Properties predicted by machine learning for possibly hypothetical materials (not simulated directly)

When BeK4Sb2 (R-3m) is calculated with ML-r2SCAN+rVV10 (remark: without LO-TO splitting), the highest zone-center phonon frequency is 733 cm-1.

We ran ML-r2SCAN+rVV10 on EuBrCl (Pnma) and found that its hole mass is 47 m_e.

When Ba3Al16Bi7Se28S6 (P-1) (at 300 K) is calculated with ML-r2SCAN, the isotopically pure lattice thermal conductivity is 0.9 W/(m K).

When the neutral V_Se defect in Al2HfTe4Se2O19 (Pmn21) (at the Se-rich extreme) is calculated with ML-r2SCAN+rVV10, the formation energy is 5.7 eV.

We ran ML-HSE06 with spin–orbit coupling on In0.5Ga0.5P/In0.3125Ga0.6875As0.1875P0.8125 on GaAs(001) (remark: this method failed a lab check) and found that its electron barrier from the first layer into the second is 0.0 eV.

We ran ML-r2SCAN with HSE06 band edges on the K_Ba defect in palmierite-type Ba3P2O8 (remark: further charges may be stable) and found that its transition level above valence band (0/-1) is 1.3 eV.

We ran ML-r2SCAN+U on the PaPb2Rb3O6(0001) surface (P-3m1) and found that its surface energy is 0.3 J/m2.

We ran ML-r2SCAN+rVV10 on YCuSnSeS2 (Cmcm) and found that its mean linear thermal expansion at 300 K is 17 ppm/K.

When a-Mg–Ge–Y–Ti–O (13.5 at.% Mg, 12.7 at.% Ge, 10.7 at.% Y, 2.8 at.% Ti and 60.4 at.% O) is calculated with an ML model of a learned potential, the density is 4.1 g/cm³.

We ran ML-HSE06 on BiAgK4Te (R3m) and found that its predicted band gap is 1.3 eV.

When the CaB2Se4(112) surface (Fddd) is calculated with an ML model of the study of adsorption in HSE06+D4 (starting from r2SCAN's structures), the adsorption energy of S by HSE06+D4 is 0.1 eV.

We ran ML-r2SCAN+U on Fe4BiB3Rh6O21 (P-1) and found that its bulk modulus is 205 GPa.

When the Hf5Sc2CsN8(20-21) surface (P-6m2) is calculated with ML-r2SCAN+rVV10, the surface energy is 1.7 J/m2.

We ran an ML model of a dielectric-dependent hybrid with spin–orbit coupling on the β-Al0.5In0.25Ga1.25O3/β-(Al0.25Ga0.75)2O3 heterojunction, (−201) orientation, at the in-plane lattice constant of β-Al1.5Ga0.5O3 (remark: this method failed a lab check) and found that its hole barrier from the first layer into the second is 0.3 eV.

When Ca3Pt4Al7 (Cmmm) is calculated with ML-r2SCAN, the plasma frequency is 4.0 eV.

When TaZrSr2Rb4O7N (P1) is calculated with ML-r2SCAN+rVV10, the bulk modulus is 63 GPa.

When Sc3CuO5 (P3m1) is calculated with ML-r2SCAN, the shear modulus is 52 GPa.

When YbLa4PS8 (Pnma) (temperature: 300) is calculated with ML-r2SCAN, the mean lattice thermal conductivity with one isotope of each element at 300 K by the Boltzmann equation in r2SCAN is 1.5 W/(m K).

We ran ML-r2SCAN+D3 on a-GaSbSe (atomic ratio Ga:Sb:Se = 11:12:77) (remark: a learned potential made the glass) and found that its formation energy is -0.2 eV/atom.

When Mo2SnNbTiN4 (P-6m2) is calculated with ML-r2SCAN, the shear modulus is 121 GPa.

When Ga2Ir5Ta (R3c) is calculated with ML-r2SCAN, the formation energy is -0.5 eV/atom.

We ran an ML model of a dielectric-dependent hybrid with spin–orbit coupling on SrHf0.25Ti0.75O3/LaInO3 on SrTiO3(001) (remark: this method failed a lab check) and found that its electron barrier from the first layer into the second is 1.5 eV.

We ran ML-r2SCAN on amorphous Te41Sr38B21 oxide (remark: a learned potential made the glass) and found that its static dielectric constant is 12.

We ran ML-r2SCAN+rVV10 with HSE06 band edges on R-3m TlBiS2(01-12) on C2/m Zn2V2O7(021) and found that its valence offset (film less substrate) is 2.8 eV.